Surrogate-model predictions

Compound & Theory & Remark & Work of separation [J/m²] \\
\hline
Gd$_2$O$_3$(110) with a Zn$_2$V$_2$O$_7$(021) overlayer & surrogate r2SCAN+rVV10 & - & 1.63 \\
Cu$_3$TaSe$_4$(110) with a MgPd(110) overlayer & surrogate r2SCAN+rVV10 & this method failed a lab check: work of separation & 1.14 \\
Nb(111) with an YIr$_2$(111) overlayer & surrogate r2SCAN+rVV10 & - & 4.5 \\
MoC(10-10) with a Tl(0001) overlayer & surrogate r2SCAN+rVV10 & - & 1.58 \\
Zr$_3$GeO$_8$(001) with a ThNi$_2$(10-11) overlayer & surrogate r2SCAN+rVV10 & this method failed a lab check: work of separation & 2.5 \\
Cu$_6$Sn$_5$(001) with a MnPd(001) overlayer & surrogate r2SCAN+rVV10 & - & 2.96 \\
ScAlN$_2$(010) [wurtzite (10-10)] with a TmAu(111) overlayer & surrogate r2SCAN+rVV10 & this method failed a lab check: work of separation & 2.2 \\
I4/mcm Ta2B(211) on Fm-3m YSb(100) & surrogate r2SCAN+rVV10 & - & 2.44 \\
P63/mcm Nb5N6(10-10) on P4/nmm TmOI(001) & surrogate r2SCAN+rVV10 & this method failed a lab check: work of separation & 0.91 \\
BaZnF$_4$(010) with a PdCoO$_2$(01-15) overlayer & surrogate r2SCAN+rVV10 & this method failed a lab check: work of separation & 0.65 \\
NbGa$_3$(101) with a ZrRh$_3$(111) overlayer & surrogate r2SCAN+rVV10 & - & 4.05 \\
P63/mmc Be(10-10) on P63/mmc TaS2(0001) & surrogate r2SCAN+rVV10 & - & 1.3 \\